holmium hydride Ho3H (No. 164), (0001) slab by ML-RPBE -> RPBE adsorption energy of O -3.25 eV